formula	space group	case	functional	remark	result
auric chloride	P6$_{1}$22, No. 178	-	ML-r2SCAN+rVV10	-	hole effective mass m$_{p}$* 3.7 mₑ
ZnRh$_{2}$Se$_{4}$	Fd-3m, No. 227	Zn$_{\mathrm{Rh}}$	ML-HSE06	further charges may be stable	(-/0) thermodynamic transition level above the valence band edge 0.31 eV
non-crystalline Ga–Ge–Si–S (20 at.% Ga, 19 at.% Ge, 22 at.% Si and 39 at.% S)	-	-	an ML model of a learned potential	-	mass density (ρ) 3.32 g cm⁻³
CdSe/MgSe$_{1-x}$Te$_{x}$ (x = 0.1875), (001) orientation, at the in-plane lattice constant of ZnTe	-	-	ML-HSE06 + spin-orbit coupling	this method failed a lab check	valence band offset (CdSe relative to MgSe$_{0.8125}$Te$_{0.1875}$) 0.33 eV
LaNi$_{2}$(100) deposited on ZrSiO$_{4}$(110)	-	-	ML-r2SCAN+rVV10 with HSE06 band edges	this method failed a lab check	Schottky barrier height for electrons 1.37 eV
KCoAsO$_{4}$	R-3, No. 148	(10-14) slab, from the bulk band edges	ML-HSE06	-	ionization energy 6.79 eV
Zn$_{2}$CoO$_{2}$(AsO$_{4}$)	P-1, No. 2	O$_{\mathrm{i}}$	ML-HSE06	further charges may be stable	(0/+) thermodynamic transition level above the valence band edge 1.04 eV
Rh$_{2}$AuBi$_{2}$	P4/mbm, No. 127	-	ML-r2SCAN	-	formation enthalpy 0.01 eV atom⁻¹
Hf$_{2}$Zr$_{3}$Ti$_{3}$N$_{5}$	P6$_{3}$/mmc, No. 194	-	ML-r2SCAN	-	mean linear CTE at 300 K 6.3 ppm/K
Li$_{3}$In$_{7}$P$_{8}$	I-4m2, No. 119	-	ML-r2SCAN+rVV10	-	formation enthalpy -0.44 eV atom⁻¹
Sr$_{2}$ZrIr$_{4}$Ge$_{3}$	P-4m2, No. 115	-	ML-r2SCAN	-	formation enthalpy -0.74 eV atom⁻¹
Y$_{12}$Ga$_{3}$Sn$_{4}$Pd$_{38}$	C2/m, No. 12	-	ML-r2SCAN	-	ħω_p 2.68 eV
TeO$_{2}$(100)–Pd(001) interface	-	-	ML-r2SCAN+rVV10	this method failed a lab check	separation work 0.91 J m⁻²
Mg$_{3}$Bi$_{2}$O	Pbam, No. 55	(2 1 1) slab	ML-r2SCAN	-	surface energy γ 0.38 J m⁻²
Hg$_{0.5}$Zn$_{0.5}$S$_{0.625}$Te$_{0.375}$/InAs, (001) orientation, at the in-plane lattice constant of InP	-	-	ML-HSE06 + spin-orbit coupling	this method failed a lab check	valence band offset (Hg$_{0.5}$Zn$_{0.5}$S$_{0.625}$Te$_{0.375}$ relative to InAs) -0.35 eV
Ba$_{2}$Ca$_{3}$InAl$_{5}$	P-6m2, No. 187	-	ML-r2SCAN	-	ħω_p 2.50 eV